Surrogate-model predictions

crystal & functional & remark & result \\
\hline
TaC(100) (Fm-3m)/VB(111) (Cmcm) junction & ML-estimated r²SCAN+rVV10 & - & work of separation per unit area 3.1 J/m2 \\
Pm-3m NbIr3(100) on Fm-3m LiBr(110) & ML-estimated r²SCAN+rVV10 & this method failed a lab check: work of separation & work of separation per unit area 0.9 J/m2 \\
HfB2(10-11) (P6/mmm)/BaTe3(100) (P-42_1m) junction & ML-estimated r²SCAN+rVV10 & this method failed a lab check: work of separation & work of separation per unit area 1.8 J/m2 \\
Al3Sc(111) bonded to TaC(110) (rock salt structure) & ML-estimated r²SCAN+rVV10 & this method has passed no lab check, and failed one on pairs that react & interface separation energy 3.7 J/m2 \\
TiN(100) (Fm-3m)/Rh2P(100) (Fm-3m) junction & ML-estimated r²SCAN+rVV10 & - & work of separation per unit area 3.2 J/m2 \\
LuRh2(110) (Fd-3m)/SbI3(01-12) (R-3) junction & ML-estimated r²SCAN+rVV10 & this method failed a lab check: work of separation & work of separation per unit area 2 J/m2 \\
AgLaOS(001) (P4/nmm)/LiI(110) (Fm-3m) junction & ML-estimated r²SCAN+rVV10 & - & work of separation per unit area 0.8 J/m2 \\
ZrC(100) (Fm-3m)/Cs2P3(111) (Fmmm) junction & ML-estimated r²SCAN+rVV10 & this method failed a lab check: work of separation & work of separation per unit area 0.5 J/m2 \\
R-3m CdCN2(01-12) on Fm-3m PbTe(100) & ML-estimated r²SCAN+rVV10 & - & work of separation per unit area 0.4 J/m2 \\
FePt(001) (P4/mmm)/LaSn3(111) (Pm-3m) junction & ML-estimated r²SCAN+rVV10 & - & work of separation per unit area 3.2 J/m2 \\
Ge(110) (Fd-3m)/SrSnO3(010) (Pnma) junction & ML-estimated r²SCAN+rVV10 & - & work of separation per unit area 1.4 J/m2 \\
Mg(0001) (P6_3/mmc)/InTe(111) (Fm-3m) junction & ML-estimated r²SCAN+rVV10 & - & work of separation per unit area 1 J/m2 \\
ZrNi3(10-10) (P6_3/mmc)/Pt(111) (Fm-3m) junction & ML-estimated r²SCAN+rVV10 & - & work of separation per unit area 4.7 J/m2 \\
P63/mmc Ti2AlC(0001) on P63/mmc Lu(0001) & ML-estimated r²SCAN+rVV10 & - & work of separation per unit area 3.3 J/m2 \\
NbGa3(101) (I4/mmm)/SrSb2O6(10-11) (P-31m) junction & ML-estimated r²SCAN+rVV10 & this method failed a lab check: work of separation & work of separation per unit area 2.2 J/m2 \\
Cd(0001) on V2O5(001) (shcherbinaite structure) & ML-estimated r²SCAN+rVV10 & this method failed a lab check: a work of adhesion's change between two substrates & interface separation energy 0.6 J/m2 \\
BaO2(110) (I4/mmm)/CdSe(10-10) (P6_3mc) junction & ML-estimated r²SCAN+rVV10 & - & work of separation per unit area 0.5 J/m2 \\
Au(111) (Fm-3m)/TlF(100) (Pbcm) junction & ML-estimated r²SCAN+rVV10 & this method failed a lab check: work of separation & work of separation per unit area 0.6 J/m2 \\
K(110) on Ta2Si(112) (CuAl2 structure) & ML-estimated r²SCAN+rVV10 & this method has passed no lab check, and failed one on pairs that react & interface separation energy 1.1 J/m2 \\
V(100) (Im-3m)/TaS2(0001) (P6_3/mmc) junction & ML-estimated r²SCAN+rVV10 & - & work of separation per unit area 3.2 J/m2 \\
Ag2BaGeS4(100) (I-42m)/CeO2(111) (Fm-3m) junction & ML-estimated r²SCAN+rVV10 & - & work of separation per unit area 0.5 J/m2 \\
RbN3(100) (I4/mcm)/GaS(0001) (P6_3/mmc) junction & ML-estimated r²SCAN+rVV10 & - & work of separation per unit area 0.2 J/m2 \\
Mg(0001) (P6_3/mmc)/SrY2O4(100) (Pnma) junction & ML-estimated r²SCAN+rVV10 & this method failed a lab check: work of separation & work of separation per unit area 0.6 J/m2 \\
P4/mbm Hf3Si2(100) on Pm-3m YbHg(110) & ML-estimated r²SCAN+rVV10 & - & work of separation per unit area 2.3 J/m2 \\